Estimated by a model fitted to DFT

[ML-r2SCAN+rVV10] Fm-3m Mg2Sn (110) with an I-42d CuInSe2 (110) overlayer: work of separation = 0.8 J/m²
[ML-r2SCAN+rVV10] Pn-3m Cu2O (111) with a P6/mmm ScB2 (0001) overlayer (remark: this method failed a lab check: work of separation): work of separation = 4.9 J/m²
[ML-r2SCAN+rVV10] I4/mmm Y2BiO2(001) on Pnma ZrGe(110): work of separation = 1.9 J/m²
[ML-r2SCAN+rVV10] P-3m1 La2O3 (01-11) with a Fm-3m Rh2P (110) overlayer (remark: this method failed a lab check: work of separation): work of separation = 1 J/m²
[ML-r2SCAN+rVV10] Pnma GdAlO3 (100) with a P4_2/nmc HfO2 (001) overlayer: work of separation = 2.2 J/m²
[ML-r2SCAN+rVV10] Pmn2_1 Cu3AsS4 (010) with a R-3m GeSb2Te4 (0001) overlayer: work of separation = 0.3 J/m²
[ML-r2SCAN+rVV10] Cmcm LaRh(001) on P4mm BaTiO3(110) (remark: this method failed a lab check: work of separation): work of separation = 1.8 J/m²
[ML-r2SCAN+rVV10] Rh (111) on a W2C (111) (ζ-Fe2N structure) substrate (remark: this method has passed no lab check, and failed one on pairs that react): work of separation = 4.5 J/m²